Within ML-r2SCAN+rVV10, palladium(111) on a sodium tantalate (010) substrate (remark: this method failed a lab check) is found to have a reversible work per unit area to separate the interface into two free surfaces of 0.74 J/m². Within ML-HSE06, a (001) slab of Mo20H26O16Zn2 [P-1, triclinic] (from the bulk band edges) is found to have an E_vac − E_VBM of 5.34 eV. 1L-HfS2/copper(100) was studied in ML-r2SCAN+rVV10, where its unrelaxed work of separation W_sep equals 1.08 J/m². Within ML-r2SCAN+rVV10 with HSE06 band edges, Ibam Ba2ZnAs2(010) on Pn-3m Cu2O(110) is found to have a valence band offset of the film with respect to the substrate of 0.90 eV. Within ML-PBEsol, Zr5Ge2Sb2 [Cmcm, orthorhombic] is found to have a predicted band gap Eg of 0.00 eV. Within ML-r2SCANh, Zn2WH8 [I-42m, tetragonal] is found to have a predicted band gap Eg of 3.50 eV. An isolated Mg solute atom in α-aluminum was studied in ML-r2SCAN, where its solution enthalpy referenced to the pure solute element equals 0.29 eV. Na2MnSnSe4 [I-4] was studied in ML-HSE06, where its predicted band gap Eg equals 2.37 eV.